Estimated by a model fitted to DFT

surrogate r2SCAN+rVV10 run on Al₃Sc(111)–N-terminated MoN(11−20) interface (remark: this method has passed no lab check, and failed one on pairs that react) finished: work of separation = 2.5 J/m²
surrogate r2SCAN+rVV10 run on I-4 Ni3P(110) on Fm-3m NdSe(100) finished: work of separation = 2 J/m²
surrogate r2SCAN+rVV10 run on orthorhombic LaRh(010) grown on chalcopyrite CuInTe₂(103) (remark: this method failed a lab check: work of separation) finished: work of separation = 1.4 J/m²
surrogate r2SCAN+rVV10 run on orthorhombic Rb₂Se₃(110) grown on rhombohedral KPrTe₂(0001) finished: work of separation = 0.4 J/m²
surrogate r2SCAN+rVV10 run on rhombohedral Y₂C(0001) grown on orthorhombic BaBr₂(101) (remark: this method failed a lab check: work of separation) finished: work of separation = 0.8 J/m²
surrogate r2SCAN+rVV10 run on P6/mmm SrPd5(10-10) on Cmcm YGe(001) finished: work of separation = 3.6 J/m²
surrogate r2SCAN+rVV10 run on rock-salt InTe(111) grown on Mn5Si3-type Y₅Si₃(0001) finished: work of separation = 2.4 J/m²
surrogate r2SCAN+rVV10 run on cubic ZrB₁₂(111) grown on cubic Rb₂S(111) (remark: this method failed a lab check: work of separation) finished: work of separation = 0.6 J/m²
surrogate r2SCAN+rVV10 run on antiperovskite Sr₃BiN(100) grown on rock-salt KI(100) finished: work of separation = 0.5 J/m²
surrogate r2SCAN+rVV10 run on Pm-3n V3Ge(100) on Pna21 ZnGeN2(010) (remark: this method failed a lab check: work of separation) finished: work of separation = 3 J/m²
surrogate r2SCAN+rVV10 run on cubic TaN(100) grown on stannite Cu₂CdGeTe₄(001) (remark: this method failed a lab check: work of separation) finished: work of separation = 1.1 J/m²
surrogate r2SCAN+rVV10 run on bcc Na(110) grown on hexagonal NiSb(10-10) finished: work of separation = 1.2 J/m²